Estimates, from a fitted model

# ML-estimated band gap [eV]
Cs2Ba0.16K3.84Fe2O5 2.20
KAlGe3Se8 2.34
Hg2H2Se3 2.01
LaCsSiSe4 3.04
Zn(PrO3)2 3.26
ZrAg2I6 2.12
Ba2Co0.95Hg0.05Cl6 3.59
CsPbI0.49Cl2.51 2.57
Li0.1Na0.9AsSe2 1.72
Ba0.6Ca0.4H2 3.61
K2CdSiS2.28Se1.72 3.07
Al0.73Ga0.27AgTe2 1.88
BaNiSO 1.03
BrFeO2Sr 2.08
SrBeSO 4.30
Al0.98In0.02P 2.49